Task: estimate the ML-r2SCAN meta-GGA result for Hf8Ta10Zn4Ag5Pd (No. 123).
Answer: ω_p 3.7 eV